Values estimated by a neural network for known or invented materials (not calculations):

| Formula | Theory | Remark | Elastic modulus [GPa] |
|---|---|---|---|
| amorphous (In₂O₃)₀.₂₆₁(ZnO)₀.₅₀₇(Ga₂O₃)₀.₁₄₉(Sc₂O₃)₀.₀₈₂ | ML-r²SCAN+rVV10 | a learned potential made the glass | 105 |
| amorphous Nb₄₇Al₁₈As₃₅ (at.%) | ML-r²SCAN+rVV10 | a learned potential made the glass | 124 |
| amorphous Ta54Ni25Al21 | ML-r²SCAN | a learned potential made the glass; the modulus is about 15% above a fully relaxed glass's | 149 |
| amorphous Ta₂₅Ge₄₂Se₃₃ (at.%) | ML-r²SCAN+rVV10 | a learned potential made the glass | 61 |